Rough figures, taken from calculations and perturbed at random

- w-AlN, N_i–Sc_Al center: approximate HSE06 (+/0) thermodynamic transition level above the valence band edge 1.47 eV
- alpha-quartz SiO2 (P3_221, no. 154), Sn_Si–S_O center: approximate HSE06 (+/0) thermodynamic transition level above the valence band edge 2.11 eV
- diamond cubic Si, Se_Si–Au_Si center: approximate HSE06 (+/0) thermodynamic transition level above the valence band edge 0.29 eV
- GaAs (F-43m, no. 216), vacancy-assisted diffusion of substitutional germanium on gallium sites, zinc-blende, q = -2: approximate HSE06 migration barrier in all three dimensions 1.99 eV
- HfO2 (P2_1/c, no. 14), interstitial zirconium (Zr_i) diffusion, monoclinic, q = +4: approximate r2SCAN migration barrier height along [1 0 0] 2.43 eV
- BAs (F-43m, no. 216), interstitial silicon (Si_i) diffusion, zinc-blende, q = 0: approximate HSE06 migration barrier in all three dimensions 1.32 eV
- 4H-SiC (P63mc), As on Si's site next to interstitial C: approximate HSE06 binding energy (> 0 is attractive) for As_Si (q = +1) + C_i (q = -2) -> (As_Si-C_i) (q = -1) 1.5 eV
- rutile GeO2, v_Ge center: approximate HSE06 (remark: the host may rearrange around v_Ge(-1); v_Ge can rearrange into a lower defect) (-/2-) thermodynamic transition level below the conduction band edge 1.69 eV
- alpha-Al2O3, Zr_Al–Ge_Al center: approximate HSE06 acceptor ionization energy (0/-) 6.87 eV
- Cu2O (Pn-3m, no. 224), H_i–Mg_Cu center: approximate HSE06 (remark: the host may rearrange around Mg_Cu–H_i(+1)) binding energy (> 0 is attractive) for Mg_Cu (q = +1) + H_i (q = 0) -> (Mg_Cu-H_i) (q = +1) 0.83 eV
- 2H-WS2 (P63/mmc), N on S's site: approximate HSE06 acceptor ionization energy (0/-) -0.19 eV
- zircon-type ZrSiO4, P_Si–N_O center: approximate HSE06 (remark: N_O–P_Si(+6) may not be converged; N_O(+5) can rearrange into a lower defect; N_O(+5) may not be converged; the host may rearrange around N_O(+5)) binding energy (> 0 is attractive) for N_O (q = +5) + P_Si (q = +1) -> (N_O-P_Si) (q = +6) -2.48 eV